Machine-learning estimates for possibly hypothetical materials (not simulated directly)

With ML-r2SCAN, we obtain for Cs2KGdV2O8 in P-3m1 a c-axis hole effective mass of 5 mₑ.

With ML-r2SCAN shifted to the HSE06 gap, we obtain for Li6LaSb3 in R-3m a direct absorption edge (α = 10 μm⁻¹) of 1.8 eV.

Calculations on a (001) slab of cadmium metagermanate (CdGeO3) in Cmcm (from the bulk band edges) with ML-HSE06 yield an electron affinity (EA) of 5.0 eV.

With ML-r2SCAN, we obtain for Hf4Ti6Ga5Sn10C15 in P4/mmm an interband part of Im ε(ω) at a photon energy of 1.25 eV of 25.